Read every value below as a machine-learned estimate of what the stated method would give, not as a calculation or measurement. Some random noise has been added.

In ML-HSE06 hybrid DFT, the incremental interstitial binding energy associated with diamond cubic Si (Fd-3m) containing interstitial silver attached to a cluster of three Ga substituted next to a vacancy (remark: all defects neutral) is 3.1 eV.
In this work, the E_bind (neutral defects, energy released on pairing) for Cl at a substitutional site complexed with a Ta interstitial in diamond cubic Si at the ML-HSE06 hybrid DFT level is about 2.2 eV.
Going by ML-HSE06 hybrid DFT, the incremental interstitial binding energy for the defect in diamond-cubic Ge (Fd-3m) made by adding the N_i defect to the dopant-decorated vacancy Mg2V (remark: all defects neutral) should be 4.1 eV.
Property: binding energy for neutral defects (> 0 is attractive); system: the (Co_Si–Co_Ge) defect complex in zincblende SiGe (compositionally ordered alloy); ML-HSE06 hybrid DFT value: 0.1 eV.
The E_bind (energy cost of separating the pair) for neutral defects for a Sc dopant on a Si site next to a Co dopant on a Si site in zinc-blende SiGe (F-43m, cubic, ordered arrangement of the alloy atoms), according to ML-HSE06 hybrid DFT, is about 0.75 eV.
Method: ML-HSE06 hybrid DFT; property: complex binding energy for neutral pair from neutral constituents (> 0 is attractive); structure: the Au-Pd pair (Au_{Si}–Pd_{Ge}) in zinc blende SiGe (ordered mixed crystal); value: 0.5 eV.
Next is interstitial oxygen trapped by a dopant-vacancy complex of composition Mg3V in silicon, where ML-HSE06 hybrid DFT puts the interstitial detachment energy (cost of moving the added interstitial far from the cluster, all species neutral) at 3.02 eV.
For reference, the ML-HSE06 hybrid DFT binding energy (energy released on pairing) for neutral pair from neutral constituents for Pd on Si's site next to interstitial Ru in diamond cubic Si (Fd-3m) is about 2.0 eV.
The ML-HSE06 hybrid DFT functional places the binding energy of the complex (isolated defects minus complex) for neutral defects for a nearest-neighbor Cuᵢ–Al(Ge) pair in Ge at about 1.4 eV.
Entry for diamond cubic Si (Fd-3m) containing a single nickel interstitial attached to the vacancy-centred Al4V cluster: ML-HSE06 hybrid DFT trapping energy (energy released when the neutral cluster binds one more neutral interstitial) = 1.69 eV.
We consider the complex formed by a substitutional sulfur impurity and interstitial boron (S_Ge–B_i) in Ge, for which the ML-HSE06 hybrid DFT binding energy E_b for neutral defects (energy released on pairing) is 3.1 eV.
ML-HSE06 hybrid DFT predicts the attachment energy (one extra neutral interstitial joining a neutral cluster, positive if bound) for a single InV defect in diamond cubic Si (Fd-3m) after capturing a single nickel interstitial to be about 2.9 eV.
Method: ML-HSE06 hybrid DFT; property: incremental interstitial binding energy; structure: a vacancy with three In on neighbouring lattice sites in diamond-cubic Ge (Fd-3m) after capturing interstitial sodium (remark: all defects neutral); value: 1.0 eV.
